Estimated by a model fitted to DFT

Calculations on ditantalum boride (101) with a vanadium(100) overlayer with ML-predicted r²SCAN+rVV10 yield a work per unit area to separate the interface into two free surfaces of 5.26 J m-2.
With ML-predicted r²SCAN+rVV10, we obtain for iron(110) with a titanium aluminide (101) overlayer a work per unit area to separate the interface into two free surfaces of 4.55 J m-2.
With ML-predicted r²SCAN+rVV10, we obtain for Im-3m W(111) on R-3m PdCoO2(0001) a work per unit area to separate the interface into two free surfaces of 5.51 J m-2.
Calculations on SrSn(111) with a Ti₂Se(110) overlayer with ML-predicted r²SCAN+rVV10 yield a work per unit area to separate the interface into two free surfaces of 1.83 J m-2.
Calculations on Nb₅Te₄(110) with a FeAl₃Si₂(100) overlayer with ML-predicted r²SCAN+rVV10 yield a work per unit area to separate the interface into two free surfaces of 0.92 J m-2.
With ML-predicted r²SCAN+rVV10, we obtain for AgScSe₂(0001) with a Co₂AlSi₂(0001) overlayer (remark: this method failed a lab check: work of separation) a work per unit area to separate the interface into two free surfaces of 1.37 J m-2.
With ML-predicted r²SCAN+rVV10, we obtain for thallium fluoride (100) with a tantalum hemicarbide (10-10) overlayer (remark: this method failed a lab check: work of separation) a work per unit area to separate the interface into two free surfaces of 1 J m-2.
Calculations on boron subarsenide (0001) with a CaZnF₄(101) overlayer with ML-predicted r²SCAN+rVV10 yield a work per unit area to separate the interface into two free surfaces of 2.04 J m-2.
With ML-predicted r²SCAN+rVV10, we obtain for P63/mmc GaSe(0001) on R-3 YI3(0001) a work per unit area to separate the interface into two free surfaces of 0.19 J m-2.
With ML-predicted r²SCAN+rVV10, we obtain for perovskite calcium stannate (100) with a HoMg(110) overlayer (remark: this method failed a lab check: work of separation) a work per unit area to separate the interface into two free surfaces of 3.25 J m-2.
Calculations on Pnnm CrB4(101) on P6/mmm LaZn5(10-10) with ML-predicted r²SCAN+rVV10 yield a work per unit area to separate the interface into two free surfaces of 2.73 J m-2.
With ML-predicted r²SCAN+rVV10, we obtain for disilicon dinitride oxide (110) with an YAg(110) overlayer (remark: this method failed a lab check: work of separation) a work per unit area to separate the interface into two free surfaces of 2.45 J m-2.